the SrN$_3$ (20-1) surface (C2/m, monoclinic) (from the bulk band edges) was studied in ML-HSE06 hybrid DFT, where its ionisation energy equals 4.0 eV.

Within ML-r²SCAN+U, Cu$_3$Co$_2$V$_3$AlF$_{18}$ (P-1, triclinic) (remark: without LO-TO splitting) is found to have an ω$_{max}$(Γ) of 607 cm^-1.

monolayer MoS2 on Ta2Se was studied in ML-r²SCAN+rVV10 with HSE06 band edges (remark: this method failed a lab check), where its barrier height Φ$_{Bn}$ equals 0.1 eV.

Within ML-r2SCAN meta-GGA, the PbSr$_2$O$_3$ (221) surface (P-1, triclinic) is found to have an ionisation energy of 4.1 eV.

amorphous Sr$_{0.44}$Al$_{0.38}$Ga$_{0.18}$O$_{1.28}$ was studied in an ML model of a learned potential, where its mass per unit volume equals 3.8 g cm⁻³.

Within ML-RPBE, the InRhPr (101) surface (Pnma, orthorhombic) is found to have an adsorption energy of CO calculated with the RPBE functional of -1.7 eV.

Tm2UGa3Ge3 (R-3c) was studied in ML-r2SCAN meta-GGA, where its plasma frequency ω$_p$ equals 2.6 eV.

Within ML-r²SCAN and r²SCAN+rVV10, ordered SrB$_2$Se$_{2.5}$S$_{4.5}$ (Pmm2, orthorhombic) is found to have an optical dielectric constant of 4.9.

P-3m1 Sb2Te(0001) on P63mc GaN(0001)A was studied in ML-r²SCAN+rVV10 with HSE06 band edges (remark: this method failed a lab check), where its barrier height Φ$_{Bn}$ equals 0.5 eV.

the junction between SrSnO$_3$ and Ba$_{0.5}$Sr$_{0.5}$TiO$_3$ (substrate: La$_{0.5}$Y$_{0.5}$Al$_{0.25}$Lu$_{0.75}$O$_3$(001)) was studied in an ML model of a dielectric-dependent hybrid + SOC (remark: this method failed a lab check), where its conduction band lineup (second layer measured from the first layer) equals -0.1 eV.

Within ML-r²SCAN+rVV10 with HSE06 band edges, an InBi(001)/Al$_5$C$_3$N(0001) stack (remark: this method failed a lab check) is found to have a barrier height Φ$_{Bn}$ of 1.5 eV.

amorphous Al$_{0.83}$H$_{0.17}$ (2.170 g/cc) was studied in ML-r²SCAN+rVV10 (remark: a learned potential made the glass), where its per-atom formation energy equals 0.1 eV/atom.

Within ML-r²SCAN+rVV10, amorphous Mg$_{0.4}$Zr$_{0.38}$Te$_{0.22}$O$_{1.6}$ (remark: a learned potential made the glass) is found to have a density (d) of 4.8 g cm⁻³.

Zn2BeTe2Se (Cmc21) was studied in ML-r²SCAN+rVV10, where its formation energy from the elements equals -0.6 eV/atom.

the SnHgAg$_2$Se$_4$ (010) surface (Pm, monoclinic) was studied in ML-r²SCAN+rVV10, where its surface formation energy equals 0.3 J/m2.

Within ML-HSE06 hybrid DFT, the perovskite NbSrO$_2$N (100) surface (from the bulk band edges) is found to have an ionisation energy of 5.4 eV.